{"compound": "ClH₁₃N₂O₂Si₁₈", "space_group": "P-1", "method": "ML-r²SCAN+rVV10", "hole mass [m_e]": 2.07}
{"compound": "cesium arsenide (Cs₂As₃)", "space_group": "Cmcm", "method": "ML-r²SCAN+rVV10", "hole mass [m_e]": 0.94}
{"compound": "magnesium mercury oxide (MgHgO₂)", "space_group": "R-3m", "method": "ML-r²SCAN, averaged at 300 K, over all directions", "mean hole mass [mₑ]": 1.47}
{"compound": "As₁₄Cu₂Na₂P₉Si₁₂", "space_group": "P2", "method": "ML-DFT (r2SCAN)", "hole mass [m_e]": 1.53}
{"compound": "O₈RuS₂Tl", "space_group": "C2/m", "method": "ML-DFT (r2SCAN)", "hole mass [m_e]": 9.2}
{"compound": "rubidium strontium neptunium sulfide (RbSrNpS₃)", "space_group": "Cmcm", "method": "ML-r²SCAN+rVV10", "hole mass [m_e]": 1.62}
{"compound": "Br₂ClH₇O₂Sn₁₀", "space_group": "P2₁", "method": "ML-r²SCAN+rVV10", "hole mass [m_e]": 1.03}
{"compound": "ZnCdCu2Ni28O32", "space_group": "P4/mmm", "method": "ML-DFT (r2SCAN)", "hole mass [m_e]": 2.07}
{"compound": "cesium potassium magnesium fluoride (CsK₂Mg₂F₇)", "space_group": "I4/mmm", "method": "ML-DFT (r2SCAN)", "hole mass [m_e]": 7.5}
{"compound": "C₂H₇O₈PSr", "space_group": "P2₁/c", "method": "ML-r²SCAN+rVV10", "hole mass [m_e]": 14.5}
{"compound": "cesium thallium chromium fluoride (Cs₂TlCrF₆)", "space_group": "P-1", "method": "ML-DFT (r2SCAN)", "hole mass [m_e]": 14.5}
{"compound": "TbFeON", "space_group": "R3c", "method": "ML-DFT (r2SCAN)", "hole mass [m_e]": 6.7}
{"compound": "AcKO₆Se₂", "space_group": "R-3", "method": "ML-DFT (r2SCAN)", "hole mass [m_e]": 3.01}
{"compound": "La₃O₁₁PdSc₂Sr₂", "space_group": "C2/c", "method": "ML-DFT (r2SCAN)", "hole mass [m_e]": 11.4}
{"compound": "C₄H₁₂AlLi", "space_group": "P2₁/c", "method": "ML-r²SCAN+rVV10", "hole mass [m_e]": 10.8}
{"compound": "AlNa₄O₄Sc₃Se₄", "space_group": "P4/nmm", "method": "ML-DFT (r2SCAN)", "hole mass [m_e]": 0.74}